{"formula": "S9H10O3", "sg": "P21", "xc": "ML-r²SCAN+rVV10", "band-gap shift per unit pressure [meV/GPa]": -86}
{"formula": "AgSnY₂", "sg": "Amm2, orthorhombic", "xc": "ML-r²SCAN", "interband ε_2 averaged over 800–2500 nm": 24.1}
{"formula": "InTlRb₂Cl₆", "sg": "P2₁/c, monoclinic", "xc": "ML-r²SCAN+rVV10 shifted to the HSE06 gap", "direct optical absorption onset E_onset at 10 μm⁻¹ [eV]": 4.48}
{"formula": "PbWF6", "sg": "C2/m", "xc": "ML-HSE", "estimated lowest direct bandgap [eV]": 2.27}